These calculated values have been blurred a little, so none is exact.

For a system consisting of the La/CdTe (110) contact (remark: this method failed a lab check: a barrier's change between two contacts on one III–V crystal; this method failed a lab check: a barrier's change between two nitrides or other such compounds on Si or Ge), the approximate r2SCAN with HSE06 band edges hole injection barrier is about 1.34 eV.
Note on a substitutional Zr impurity at the Al site paired with a substitutional B impurity at the Al site in wurtzite aluminium nitride: binding energy Eb (positive if bound) for (B_Al–Zr_Al)[+] formed from B_Al[0] + Zr_Al[+] with approximate r2SCAN meta-GGA is about 0.2 eV.
Going by approximate HSE06 + SOC, the VBO (GaSb − InAs0.875Sb0.125) for GaSb/InAs0.875Sb0.125 on GaSb(001) should be 0.39 eV.
According to approximate HSE06 hybrid DFT, the VBO (Si0.75Ge0.25 − Si) for the interface of Si0.75Ge0.25 on Si(110) (remark: the alloy is an ordered stand-in) equals 0.11 eV.
